ML-r2SCAN+rVV10 with HSE06 band edges gives F-43m ZnS(111)A on Cmce KO(111) a valence offset (film less substrate) of -1.14 eV.

ML-r²SCAN predicts that AlAs(001) with an YIn₃ overlayer has an interface energy of 0.26 J/m².

ML-r²SCAN predicts that Na₂Y₂B₂SeS₁₀ (P2₁/c) has an electronic permittivity of 5.01.

ML-r2SCAN+U gives MgMnV₄O₁₂ (Pmmm) (at a temperature of 300 K) an isotopically pure lattice thermal conductivity of 3.08 W/(m K).